Rough figures, taken from calculations and perturbed at random

1. monoclinic HfO2, W atom occupying a Hf site beside Ba at a Hf site: approximate HSE06 0/-1 ionization level above the VBM 3.54 eV
2. Al2O3 (C2/m), Co on interstitial sites with charge 0, θ-phase, unpaired electrons: 1: approximate r2SCAN hopping barrier for long-range diffusion (along [0 1 0]) 0.08 eV
3. BN (P63/mmc), migration of interstitial Cu, hexagonal, charge 0, unpaired electrons: 1: approximate HSE06 rate-limiting migration barrier (within the (0 0 1) plane) 0.6 eV
4. HfZrO4 (Pc), complex of the V_O defect and the Y-on-Hf substitution at nearest-neighbour separation, an ordered alloy: approximate HSE06 energy of the -1/-3 transition below the conduction band bottom 0.13 eV
5. GaSb (F-43m), In(i) with charge +1, zinc-blende: approximate HSE06 migration energy (in all three dimensions) 1.52 eV
6. w-AlN, nearest-neighbour pair of a single S atom replacing N and the S_N substitutional defect: approximate HSE06 binding energy evaluated at the conduction band's bottom 0.4 eV
7. wurtzite ZnO, nearest-neighbour configuration of the Si_Zn substitutional defect and Ga on the Zn sublattice: approximate HSE06 energy released by the reaction Ga_Zn(+1) + Si_Zn(+2) → Ga_Zn–Si_Zn(+3) -1.32 eV
8. 4H-SiC (P63mc), Si on C's site next to a vacancy of C: approximate HSE06 (remark: Si_C–v_C can rearrange into a lower defect) (+1/0) level measured from the valence band maximum 1.66 eV
9. C-type Y2O3, nitrogen replacing an oxygen atom paired with silicon at an yttrium site: approximate HSE06 energy gain upon N_O(+3) + Si_Y(+1) → N_O–Si_Y(+4) 1.67 eV
10. GaP (F-43m), Mg_Ga bound to a nearest-neighbour Ga vacancy in charge state -4, zinc-blende: approximate r2SCAN (remark: The guest and the vacancy have formal charges of one sign, so they may repel, and be kept together only by the definition; In r2SCAN a form with the empty site further from the guest, or the host further rearranged, lies up to 0.3 eV below the lowest compact form; The r2SCAN search in 216 sites also met a path whose top is at only about 1.8 eV) long-range migration barrier (in all three dimensions) 2.15 eV
11. CaF2 (Fm-3m), P_i, q = +5, fluorite-type: approximate r2SCAN (remark: 7 of the search's elastic bands or relaxations gave no result, which could hide a lower path; In r2SCAN a form with the displaced host atom further from the guest, or the host further rearranged, lies up to 0.1 eV below the lowest compact form; In r2SCAN the search met a form with two or more host atoms on other elements' sites, 2.6 eV under the path's top) migration barrier (in all three dimensions) 2.78 eV
12. zinc-blende InP, Sn-on-In substitution and Cd substituting for In on neighbouring sites: approximate HSE06 binding energy, neutral complex from neutral partners 1.73 eV
13. monoclinic ZrO2 (P21/c), N on O's site next to Sr on Zr's site: approximate HSE06 binding energy for N_O(-1) + Sr_Zr(-2) → N_O–Sr_Zr(-3) -1.28 eV
14. rutile SnO2, +4 state of Ge(i): approximate r2SCAN hopping barrier for long-range diffusion (along [0 0 1]) 0.33 eV
15. litharge-type SnO, interstitial Sb atom, q = -1: approximate r2SCAN migration enthalpy (within the (0 0 1) plane) 0.31 eV
16. Ta (Im-3m), Nb on Ta moving with a neighbouring V_Ta, bcc: approximate r2SCAN migration barrier (in all three dimensions) 0.17 eV
17. hafnon, HfSiO4, nearest-neighbour configuration of one Ti atom in place of a host Hf atom and a vacancy on the O sublattice: approximate HSE06 binding energy (attraction positive) for Ti_Hf(-1) + v_O(0) → Ti_Hf–v_O(-1) 0.43 eV
18. rutile TiO2 (P42/mnm), Mg occupying one Ti site and the F_O substitutional defect on neighbouring sites: approximate HSE06 (remark: sensitive to the host's soft mode) pair binding energy at total charge -1 0.38 eV
19. diamond cubic Si (Fd-3m), Au on Si's site next to interstitial Li: approximate HSE06 binding energy (positive if they attract) (Au_Si(0) + Li_i(+1) → Au_Si–Li_i(+1)) 0.11 eV
20. wurtzite GaN, As occupying one N site and the V_N defect side by side: approximate HSE06 binding energy of the pair in charge state +3 0.19 eV
21. bixbyite In2O3, substitutional Hf on the In site in the first coordination shell of C at a site normally held by O: approximate HSE06 (remark: C_O–Hf_In(+7) may not be converged; C_O(+6) may not be converged) energy gain upon C_O(+6) + Hf_In(+1) → C_O–Hf_In(+7) -2.59 eV
22. hexagonal La2O3, Y on the La sublattice next to N at a site normally held by O: approximate HSE06 binding energy of the complex formed via N_O(0) + Y_La(0) → N_O–Y_La(0) -0.11 eV
23. C (Fd-3m), substitutional Si on the C site next to the As-on-C substitution: approximate HSE06 position of the +1/-1 level above the VBM 5.05 eV
24. α-quartz SiO2, complex of P substituting for Si and a Zr_Si substitution: approximate HSE06 (remark: the host may rearrange around P_Si–Zr_Si(-1)) transition level above valence band (+1/-1) 5.31 eV